Task: estimate the ML-r2SCAN result for rhombohedral Pd-Au-Ga compound Pd3AuGa4 (R3, No. 146).
Answer: R(550 nm) 61.2 %

Task: estimate the ML-r2SCAN result for Fe6N2C (P4/mmm).
Answer: R(550 nm) 49.8 %

Q: What does ML-r2SCAN give for tetragonal magnesium gallium silicide (Mg5GaSi4) (P4/mmm, No. 123)?
A: The R(550 nm) is 60.1 %.

Task: estimate the ML-r2SCAN result for tetragonal Pt-Zn-Bi compound Pt5ZnBi (P4/mmm, No. 123).
Answer: R(550 nm) 67.7 %

Task: estimate the ML-r2SCAN result for Y2La2Ir (I4/mmm).
Answer: R(550 nm) 52.6 %

Q: What does ML-r2SCAN give for rhombohedral Mn-Co-Ga compound Mn3Co3Ga2 (R3m, No. 160)?
A: The R(550 nm) is 50.0 %.

Task: estimate the ML-r2SCAN result for PrClSn (Pnma).
Answer: R(550 nm) 46.0 %

Task: estimate the ML-r2SCAN result for monoclinic yttrium platinum germanide (Y2PtGe2) (C2/m, No. 12).
Answer: R(550 nm) 44.8 %